Compound  Symmetry  Method  Imaginary dielectric function ε_2 (interband only) at 1.25 eV
Ga2Cu3Se2  R-3m, rhombohedral  ML-r²SCAN  13
Sb7Ga  R-3m, rhombohedral  ML-r²SCAN  71
PtAgTi2  P4/mmm, tetragonal  ML-r²SCAN  27
Ge2Co5In  Cmcm, orthorhombic  ML-r²SCAN  31